Estimates, from a fitted model

For each compound: ML-estimated formation enthalpy [eV/atom]; ML-estimated room-temperature thermal conductivity [W/(m K)]
Ga(BO2)3 -2.58 7.8
ZnSiF6 -3.20 3.97
Cs4CdF6 -2.79 0.68
RhOs3 (space group #221) -0.01 84
CaP (space group #62) -1.22 3.79
InCl3 (space group Pm-3m) -1.39 1.84
InSb0.9N0.1 -0.09 3.87
Fe7Sn3 0.03 8.9
K2SiBiF9 -3.02 0.87
LaGdHg2Te2O10 -1.94 1.17
CeGaO3 -3.10 4.44
SmFe0.06Sc0.94O2.982 -3.83 2.91
InIrS -0.52 7.9
MgS6 -0.47 2.33
RbP3 -0.33 1.89